Values estimated by a neural network for possibly hypothetical materials (not calculations)

formula & space group & case & theory & result \\
\hline
Co$_4$BeGdSi$_4$ & P4/mmm, #123 & - & ML-r2SCAN & reflectivity for light of wavelength 550 nm 43.1 % \\
SrIn2O4 & I41/a & (101) surface & ML-r2SCAN & estimated band gap energy at the crystal face 1.66 eV \\
RhBi$_3$Ti$_{10}$CN$_3$ & P$\bar{1}$, #2 & - & ML-r2SCAN & reflectivity for light of wavelength 550 nm 50.9 % \\
TiTl$_2$Ba$_3$O$_9$ & P6$_3$mc, #186 & - & ML-r²SCAN+U shifted to the HSE06 gap & photon energy at which the direct absorption coefficient reaches 1 μm⁻¹ 2.30 eV \\
uranyl molybdate & Amm2, no. 38 & (100)-oriented surface, from the bulk band edges & ML-HSE06 & E$_{vac}$ − E$_{CBM}$ 5.40 eV \\
ThO$_2$(111) on CaCd$_2$Sb$_2$(0001) & - & - & ML-r²SCAN+rVV10 & minimum atom–atom distance between film and substrate 2.36 angstrom \\
Mg2MnAsO6 & P1 & - & ML-r²SCAN+U & spin wave (SW) bandwidth W$_{SW}$ 5.4 meV \\
U$_2$PaNa$_3$N$_6$ & C2/m, #12 & - & ML-r2SCAN & optical refractive index 2.49 \\
BeO$_2$H$_2$(001) on SnO(001) & - & - & ML-r²SCAN+rVV10 & interface dipole Δ -0.16 eV \\
NiCoMo & Imm2, #44 & - & ML-r2SCAN & (ρλ)_max (worst transport axis) 21.6 ×10⁻¹⁶ Ω m² \\
melilite-type ZnCa$_2$Si$_2$O$_7$ & - & - & ML-r²SCAN shifted to the HSE06 gap & photon energy at which the direct absorption coefficient reaches 1 μm⁻¹ 6.35 eV \\
Pd$_6$ZnScZr$_2$Ba$_9$ & R3m, #160 & - & ML-r2SCAN & reflectivity for light of wavelength 550 nm 46.8 % \\